crystal & symmetry & method & predicted bandgap [eV] \\
\hline
Bi1 In1 O3 & Cm & ML-G0W0 with spin-orbit coupling & 3.57 \\
Mn2Tl3Br8 & R-3 & ML-HSE & 0.10 \\
C$_{16}$H$_{26}$Cl$_{2}$Sr$_{4}$O$_{4}$Sn & P-1 & ML-HSE & 5.18 \\
As1 Cd1 Cl1 Hg1 & Pmma & ML-HSE & 2.04 \\
Co1 Mn1 O12 P4 & C2/c & ML-HSE & 4.76 \\
Si1 W1 Zr1 & Pnma & ML-HSE & 0.00 \\
Co3 F5 & C2/m & ML-HSE & 4.39 \\
Al2GeO5 & C2/c & ML-HSE & 6.15 \\
Ag1 Mg1 P1 & P4/nmm & ML-HSE & 0.79 \\
B7 C2 N7 & Cm & ML-HSE & 3.17 \\
KHSeO4 & P-1 & ML-HSE & 6.00 \\
As2 Cu2 Ga2 La4 S11 & P-1 & ML-DD-r²SCANH with spin-orbit coupling & 2.47 \\
C$_{8}$H$_{24}$N$_{4}$O$_{20}$P$_{4}$ & P-1 & ML-HSE & 6.70 \\
Ca3 Mn1 O6 Pd1 & R-3c & ML-GW (G₀W₀@r²SCAN) & 2.46 \\
As1 In3 S3 & R3m & ML-DD-RSH-CAM with spin-orbit coupling & 1.57 \\
Bi2 O6 Zn1 Zr1 & P2$_{1}$ & ML-HSE & 4.09 \\
Ca1 In2 La2 O7 & P4$_{2}$/mnm & ML-HSE & 4.18 \\
In2 Se2 Te2 Zn1 & P2/c & ML-HSE & 1.61 \\
Fe1 H1 Se2 & C2/m & ML-HSE & 0.86 \\
Mn2CuSnO6 & R3 & ML-HSE & 1.02 \\
Pb1 Rb2 Se4 Sn2 & C2/m & ML-HSE & 1.11 \\
K2SO3 & P-3 & ML-HSE06+D3 & 6.36 \\
Rb2Bi2US6 & C2/m & ML-HSE & 2.71 \\
Br6 Ge1 Hf1 & P-1 & ML-HSE & 3.36 \\
Bi1 Cl2 K1 O4 S1 & P2$_{1}$2$_{1}$2$_{1}$ & ML-HSE & 5.28 \\
Cs3NiO3 & C2/m & ML-GW (G₀W₀@r²SCAN) & 2.57 \\
Au1 La1 Te2 & P-42$_{1}$m & ML-HSE & 1.05 \\
As4 Nb1 Rb7 & Pmn2$_{1}$ & ML-HSE & 1.61 \\
As1 Cu2 Mg1 Se4 & I-42m & ML-GW (G₀W₀@HSE06) & 0.39 \\
LiScGeO4 & P4122 & ML-HSE & 5.62 \\
H1 In3 Te4 & I4/m & ML-HSE & 1.74 \\
As5 Cd1 Cu1 Si3 & P1 & ML-HSE & 1.19 \\